Calculated results with some random noise added

According to approximate HSE06, W_i [+2] in garnet Y3Al5O12 (unpaired electrons: 2) has a migration barrier (in all three dimensions) of 1.7 eV.

At the approximate HSE06 level, the Be_Ga-Li_Ga pair in β-Ga2O3 [C2/m] shows a 0/-1 level relative to the VBM of 0.47 eV.

At the approximate HSE06 level, a complex of a single Ga atom replacing Si and a single As atom replacing Si at nearest-neighbour separation in α-quartz SiO2 shows a charge-conserving binding energy for As_Si(+1) + Ga_Si(-1) → As_Si–Ga_Si(0) of 1.05 eV.

According to approximate HSE06, C substituting for Ga paired with substitutional C on the Ga sublattice in wurtzite GaN has a binding energy of the complex formed via C_Ga(+1) + C_Ga(+1) → C_Ga–C_Ga(+2) of 1.55 eV.